* SrAl2PtO6 in C2/c, temp. 300 K: ML-r²SCAN heat capacity weighted anharmonic linewidth percent of frequency 1.42
* SrBi3CuSe6 in P2221, temp. 300 K: ML-r²SCAN heat capacity weighted anharmonic linewidth percent of frequency 6.23
* NaYZnWO6 in P21, temp. 300 K: ML-r²SCAN heat capacity weighted anharmonic linewidth percent of frequency 3.39
* LaGaGe2O7 in P21/c, at 300 K: ML-r²SCAN heat capacity weighted anharmonic linewidth percent of frequency 1.95
* Tl3In4Ga3Fe2Te14 in P-1, temp. 300 K: ML-r2SCAN+rVV10 heat capacity weighted anharmonic linewidth percent of frequency 5.45
* Ni5Mo3W2O25 in P-1, at 300 K: ML-r2SCAN+U heat capacity weighted anharmonic linewidth percent of frequency 3.45
* AcNpO4 in C2/c, temp. 300 K: ML-r²SCAN heat capacity weighted anharmonic linewidth percent of frequency 2.47
* ZnSiF6 in P21/c, at 300 K: ML-r²SCAN heat capacity weighted anharmonic linewidth percent of frequency 2.78
* MnNi2Se3O12 in I-42m, temp. 300 K: ML-r²SCAN heat capacity weighted anharmonic linewidth percent of frequency 4.28
* Y2CuCrO6 in P21/c, temp. 300 K: ML-r2SCAN+U heat capacity weighted anharmonic linewidth percent of frequency 2.01
* RbH2NbO4 in Fdd2, temp. 300 K: ML-r²SCAN heat capacity weighted anharmonic linewidth percent of frequency 7.72
* Na2ZnSiSe4 in I-4, temp. 300 K: ML-r²SCAN heat capacity weighted anharmonic linewidth percent of frequency 4.83
* K2O2 in P-62m, at 300 K: ML-r²SCAN heat capacity weighted anharmonic linewidth percent of frequency 4.94
* Sb2Te3 in P-3m1, at 300 K: ML-r2SCAN+rVV10 heat capacity weighted anharmonic linewidth percent of frequency 3.08
* Sr2GaAlSe5 in Cmc21, temp. 300 K: ML-r2SCAN+rVV10 heat capacity weighted anharmonic linewidth percent of frequency 3.29
* CoCr(PO4)2 in P-1, temp. 300 K: ML-r2SCAN+U heat capacity weighted anharmonic linewidth percent of frequency 1.42
* CaAl2O6 in P-31m, temp. 300 K: ML-r²SCAN heat capacity weighted anharmonic linewidth percent of frequency 1.24
* KBa2SiRhO6 in R3m, at 300 K: ML-r2SCAN+U heat capacity weighted anharmonic linewidth percent of frequency 3.95
* Mn2(TeO3)F2 in Pnma, temp. 300 K: ML-r2SCAN+U heat capacity weighted anharmonic linewidth percent of frequency 3.06
* ScZr2F11 in Ibam, temp. 300 K: ML-r²SCAN heat capacity weighted anharmonic linewidth percent of frequency 5.92
* MgGaAlTeSe3 in P1, at 300 K: ML-r2SCAN+rVV10 heat capacity weighted anharmonic linewidth percent of frequency 0.82
* SnGeSi2 in I-42d, temp. 300 K: ML-r²SCAN heat capacity weighted anharmonic linewidth percent of frequency 0.25
* CaIF in P4/nmm, temp. 300 K: ML-r2SCAN+rVV10 heat capacity weighted anharmonic linewidth percent of frequency 3.23
* Mg3Al3N5 in P21, temp. 300 K: ML-r²SCAN heat capacity weighted anharmonic linewidth percent of frequency 0.62
* CaSeO4 (calcium selenate) in Cmce, temp. 300 K: ML-r²SCAN heat capacity weighted anharmonic linewidth percent of frequency 2.59
* RuSb32O47 in P1, at 300 K: ML-r²SCAN heat capacity weighted anharmonic linewidth percent of frequency 4.33
* K2ZnNiF6 in Fm-3m, at 300 K: ML-r2SCAN+U heat capacity weighted anharmonic linewidth percent of frequency 4.89
* Cu2Mg(PO4)2 in P1, temp. 300 K: ML-r²SCAN heat capacity weighted anharmonic linewidth percent of frequency 1.78
* K2Zr3OF12 in R-3m, temp. 300 K: ML-r²SCAN heat capacity weighted anharmonic linewidth percent of frequency 3.62
* Se2F in P1, at 300 K: ML-r2SCAN+rVV10 heat capacity weighted anharmonic linewidth percent of frequency 6.43
* Pd2In2O7 in Fd-3m, at 300 K: ML-r²SCAN heat capacity weighted anharmonic linewidth percent of frequency 1.52
* YBiO3 in P-3m1, at 300 K: ML-r2SCAN+U heat capacity weighted anharmonic linewidth percent of frequency 3.46